Learned estimates of DFT results for possibly hypothetical materials (not first-principles results)

At the ML-DFT (r2SCAN) level, LiSrCuO2 (I4/mmm) shows a m_e* of 0.65 m_e. At the ML-r²SCAN+U level, SrLa5Cr5TiO18 (P3) shows a m_e* of 4.7 m_e. According to ML-DFT (r2SCAN), triclinic Li2O8PdS2 (No. 2) has a m_e* of 9.9 m_e. According to ML-r²SCAN+U, tetragonal niobium vanadium oxide (NbV2O6) (No. 84) has a m_e* of 3.2 m_e. At the ML-r²SCAN+rVV10 level, tetragonal Ag2H12N4O4S (No. 114) shows a m_e* of 0.68 m_e. At the ML-DFT (r2SCAN) level, CrAu5S4 (P-1) shows a m_e* of 0.66 m_e. At the ML-DFT (r2SCAN) level, monoclinic AgF6MoO2Sb (No. 14) shows a m_e* of 19.3 m_e. According to ML-r²SCAN+rVV10, orthorhombic Ba3GaNa4Ra3Sb7 (No. 26) has a m_e* of 0.55 m_e. According to ML-HSE06 with spin-orbit coupling where it matters, over all directions, monoclinic BiP2Se6Tl (No. 4) has a m_e* of 0.87 m_e. According to ML-HSE06 with spin-orbit coupling where it matters, over all directions, tetragonal ordered Ge0.1Si0.9 (No. 81) has a m_e* of 0.31 m_e. At the ML-r²SCAN+U+rVV10 level, monoclinic Br20Cl7Cr8Ir (No. 4) shows a m_e* of 8.6 m_e. At the ML-r²SCAN+rVV10 level, monoclinic potassium beryllium molybdenum chloride (KBeMoCl4) (No. 11) shows a m_e* of 5.1 m_e.